ML-r²SCAN predicts that amorphous SiO2/HfO2 with a mixed-oxide dipole layer (75% Ba, 25% Pa) (remark: a learned potential made the glass; this method failed a lab check; the HfO2 is largely crystalline) has a threshold voltage shift of -1.038 V.
ML-r2SCAN with HSE06 band edges gives NiBi2 on AlN(10-10) (remark: this method failed a lab check) an Ec − EF at the interface of 2.95 eV.
ML-r2SCAN+rVV10 with HSE06 band edges gives LiZnP(110)/monoclinic Ga2O3(100) a valence band offset of LiZnP with respect to Ga2O3 of 3.46 eV.
ML-r2SCAN+rVV10 predicts that orthorhombic Be3SiAs2Te2 (Pmma) has an electron effective mass m* of 0.36 m_e.
ML-r2SCAN+rVV10 with HSE06 band edges predicts that copper incorporated on the magnesium sublattice in tetragonal Zn2BeMgSe4 (I-42m) (Δμ at the growth limit of lowest defect ΔHf) (remark: further charges may be stable) has an energy of defect formation with the Fermi level at the gap centre of 0.02 eV.
ML-r2SCANh predicts that monoclinic Na18MnLa8N27 (C2/m) has a formation energy per atom of -0.48 eV per atom.
ML-r2SCAN+rVV10 predicts that monoclinic C7H12ZnN5O3 (P2_1/m) has a hole effective mass of 8.7 m_e.
ML-r2SCAN+rVV10 predicts that the Sb–Sc exchange defect in rhombohedral ScSb3Te6 (R-3m) (charge: 0) has a defect formation energy E_form of a closely spaced antisite pair of -0.04 eV.
ML-r²SCAN predicts that La6FeCoSn2 (C2/m) has an intraband plasma frequency of 2.35 eV.
an ML model of a dielectric-dependent hybrid + SOC gives the junction between LaxY1−xScO3 (x = 0.5) and BaxPb1−xTiO3 (x = 0.5), coherently strained to (001)-oriented Ba0.5Sr0.5HfO3 (remark: this method failed a lab check) a valence band offset of La0.5Y0.5ScO3 with respect to Ba0.5Pb0.5TiO3 of -0.74 eV.
ML-r²SCAN gives a ScNb/HfO2 gate stack (remark: a learned potential made the glass; this method failed a lab check) an effective work function of the metal on the dielectric of 3.37 eV.
ML-r2SCAN+D3 gives a-Ge10Si15Te65Se10 (at.%) (remark: a learned potential made the glass) an estimated energy gap excluding band tails of 1.13 eV.
ML-r2SCAN, quasi-harmonic to first order gives Fe9Ir10Rh3 (Cm) a mean linear thermal expansion coefficient at room temperature from r2SCAN of 8.4 ppm/°C.
ML-r²SCAN gives Rh2S3 (P-1) (remark: without LO-TO splitting) a highest phonon wavenumber at q = 0 (without LO–TO splitting) of 408 cm^-1.
ML-RPBE gives tetragonal CuRu3Y4(001) surface (P4/mmm) a RPBE-calculated oxygen adsorption energy ΔE_O* of -2.09 eV.
ML-r²SCAN predicts that amorphous P75B25 (remark: a learned potential made the glass) has a density of 3.48 g cm⁻³.
ML-HSE06 predicts that an arsenic-site vacancy in triclinic Mg4BeSi7Sn2As10 (P-1) (remark: further charges may be stable) has a (0/−1) acceptor level above the valence band of 0.75 eV.
ML-r²SCAN predicts that VO_x-inserted amorphous SiO2/HfO2 (remark: a learned potential made the glass; this method failed a lab check; the HfO2 is largely crystalline) has a threshold voltage shift of -0.233 V.
ML-HSE06+D3 predicts that Cs2MgGeTe2Se2 (C2/c) has a formation energy per atom of -0.98 eV per atom.
ML-r2SCAN with HSE06 band edges predicts that antimony incorporated on the tin sublattice in monoclinic SnPd3O8 (P2) (remark: further charges may be stable) has a (+1/0) donor level above the valence band of 1.57 eV.
ML-r²SCAN gives cubic ZrCaF6 (Fm-3m) an estimated band-gap energy of 7.65 eV.
ML-r²SCAN gives monoclinic AgSiO5P (C2/c) a hole effective mass of 5.7 m_e.
ML-r2SCAN+U gives Np3Nb3As4N2O24 (P-3m1) a formation energy per atom of -2.26 eV per atom.
ML-HSE06 gives cobalt incorporated on the lithium sublattice in monoclinic TaLi5O5 (C2/m) (remark: further charges may be stable) a (+1/0) donor level above the valence band of 4.07 eV.
an ML model of a learned potential predicts that a-Ga10Ge23Si3Se64 (at.%) has a density of 4.16 g cm⁻³.
ML-r²SCAN predicts that trigonal Mo2WBe3N6 (P3m1) (at 300 kelvin) has a κ_lat without phonon-isotope scattering of 32.3 W/m·K.
ML-r2SCAN+rVV10 on a learned potential's paths predicts that migration of the silver vacancy in chalcopyrite AlAgTe2 (ion charge: 1, path: the easiest) has a diffusion barrier of 0.50 eV.
ML-r2SCAN+U+rVV10 predicts that trigonal TlGeVF6 (P312) has a hole effective mass of 9.5 m_e.
ML-r2SCAN+rVV10 predicts that triclinic Hg2Rb2IBr3F2 (P-1) has a hole effective mass of 2.06 m_e.
ML-r²SCAN predicts that the (110) surface of Ti4WPd3 (I4/mmm) has a vacuum work function of 4.18 eV.
ML-r2SCAN+rVV10 gives the α-cristobalite-structured SiO2(111)–Ti(0001) interface (remark: this method failed a lab check) a W_sep of 2.22 J m⁻².
ML-r²SCAN gives a-Si0.42Al0.42Ta0.16O1.034N0.557 (remark: a learned potential made the glass) an E_form of -2.26 eV per atom.